Machine-learning estimates for known or invented materials (not calculations):

We ran ML-r2SCAN meta-GGA on Ni₄RuIr [C2/c] and found that its hyperbolic spectral bandwidth Δ(ħω) is 0.000 eV.
When In₆Sn₂GeO₁₂ [Cmcm] is calculated with ML-r2SCAN meta-GGA, the n-type DOS effective mass is 0.61 mₑ.